Neural-network predictions for real and hypothetical materials

Task: estimate the ML-r2SCAN result for LaSeI (Pnma).
Answer: bulk modulus B 37.7 GPa

Task: estimate the ML-r2SCAN+rVV10 result for a-Te-Zr-La-O (cation ratio Te:Zr:La = 45:29:26) (remark: a learned potential made the glass).
Answer: Young's modulus 61 GPa

Q: What does ML-r2SCAN+rVV10 with HSE06 band edges give for Ru(10-10)/ML SnS2 (remark: this method failed a lab check)?
A: The Schottky barrier Φn is 0.83 eV.

Q: What does ML-r2SCAN give for CuAuCr2Se4 (P-6m2, No. 187)?
A: The mh is 1.05 m_0.

Task: estimate the ML model of a dielectric-dependent hybrid + spin-orbit coupling result for the SrSnO3–NaTaO3 heterointerface, coherently strained to (001)-oriented SrTiO3 (remark: this method failed a lab check).
Answer: valence band step from the second layer to the first layer -0.30 eV

Task: estimate the ML-r2SCAN result for the (010) surface of Sr2AlGe2As4N (Cmce).
Answer: ΔE_ads(N2) at the r²SCAN level 1.06 eV

Task: estimate the ML-r2SCAN+rVV10 result for Ti2O(0001) on top of LuPd2(111) (Fd-3m) (remark: this method failed a lab check).
Answer: interface separation energy 4.29 J/m^2

Q: What does ML-DD-RSH-CAM give for Cd on As's site in CdSi20As2 (P-3m1) (remark: further charges may be stable)?
A: The (1−/0) CTL above the VBM is 0.46 eV.

Q: What does ML-r2SCAN give for SrMgO2 (Pnma, No. 62)?
A: The shear modulus μ is 57 GPa.

Task: estimate the ML model of the study of a defect (r2SCAN, against HSE06's band edges) result for a nickel interstitial (Ni_i) in Y2TiO5 (Pnma, No. 62) (remark: further charges may be stable).
Answer: formation energy of the defect with the Fermi level at mid-gap, under growth conditions that favour it 1.62 eV

Q: What does ML-r2SCAN give for a crystalline Nb3Hf/a-SiO2 stack (remark: a learned potential made the glass)?
A: The work of separation W_sep without relaxation is 2.65 J/m^2.

Task: estimate the ML-r2SCAN result for La2Cu7Ge3 (Pmm2, No. 25).
Answer: electrical resistivity at 300 K 32.7 micro-ohm cm

Task: estimate the ML-r2SCAN result for CoGaAl2 (P63cm).
Answer: bulk modulus B 128 GPa

Q: What does ML-r2SCAN with hybrid band edges give for amorphous Sc0.8Zn0.2O1.4 on Ga2AsP (remark: a learned potential made the glass; this method failed a lab check)?
A: The conduction band step from the semiconductor to the insulator is 1.35 eV.

Task: estimate the ML model of an optimally tuned hybrid with spin-orbit coupling result for Cs2SnBrCl3 (I4mm, No. 107).
Answer: predicted band gap Eg 2.68 eV

Q: What does ML-r2SCAN give for amorphous Ti77Se23 oxide (remark: a learned potential made the glass)?
A: The static k value is 24.3.

Task: estimate the ML-r2SCAN+rVV10 result for LaLiB5 (P4mm, No. 99).
Answer: shear modulus μ 95 GPa

Task: estimate the ML-HSE06 on a learned potential's paths result for copper vacancy hopping in Dy2CuSn4O12 (P-1, No. 2) (ion charge: 2, path: the easiest).
Answer: migration barrier 2.05 eV

Task: estimate the ML-r2SCAN+rVV10 result for BaMg2As2(0001) on top of Si2N2O(010) (remark: this method failed a lab check).
Answer: interface separation energy 1.92 J/m^2

Task: estimate the ML-HSE06 result for CaNiSnF6 (P312, No. 149).
Answer: ion-clamped dielectric constant 2.55

Task: estimate the ML-r2SCAN result for Ba3Sb2O8 (R-3m, No. 166).
Answer: static k value 19.8

Task: estimate the ML model of a dielectric-dependent hybrid + spin-orbit coupling result for the La0.5Bi0.5Al0.75Sc0.25O3–BaxSr1−xHfO3 (x = 0.5) heterointerface, coherently strained to (001)-oriented BiScO3 (remark: this method failed a lab check).
Answer: conduction band step from the first layer to the second layer 1.08 eV

Task: estimate the ML-r2SCAN result for amorphous W83Ca17 (remark: a learned potential made the glass).
Answer: formation energy E_f 0.57 eV per atom

Q: What does ML-r2SCAN give for YTaMo4 (P-3m1, No. 164)?
A: The shear modulus μ is 65 GPa.

Task: estimate the ML-r2SCAN and r2SCAN+rVV10 result for LaYSiS5 (C2/c, No. 15).
Answer: static k value 14.1

Task: estimate the ML-r2SCAN result for a neutral missing strontium atom (v_Sr) in Sr2Ta2O7 (Cmc21, No. 36) (Sr-rich).
Answer: energy of formation 9.97 eV

Q: What does ML-r2SCAN give for Lu6Zn8Ga16Ni3 (R3m, No. 160)?
A: The bulk modulus B is 94 GPa.

Task: estimate the ML-r2SCAN result for Ba2Li6LuInO10 (Fm-3m).
Answer: electron effective mass m* 1.75 m_0

Task: estimate the ML-r2SCAN+rVV10 with HSE06 band edges result for ZrSiSe/ML ZrS2 (remark: this method failed a lab check).
Answer: Schottky barrier Φn 0.28 eV

Q: What does ML-r2SCAN with HSE06 band edges give for TiAl on a β-Ga2O3(100) substrate (remark: this method failed a lab check)?
A: The Schottky barrier Φn is 0.01 eV.

Q: What does ML-r2SCAN give for Ti2Pb3CO9 (I-4, No. 82)?
A: The mh is 2.15 m_0.

Task: estimate the ML-r2SCAN result for the Ni(N) alloy at 800 K.
Answer: Gibbs energy of GB segregation -0.81 eV